Rough figures, taken from calculations and perturbed at random

compound  space group  system  method  remark  transition level above valence band (+2/+1) [eV]
monoclinic HfO2  No. 14  strontium-lithium pair (Sr_Hf–Li_i)  approximate HSE  the host may rearrange around Sr_Hf–Li_i(+2); a lower state of Sr_Hf–Li_i(+2) may be missing; the host may rearrange around Sr_Hf–Li_i(+1)  0.56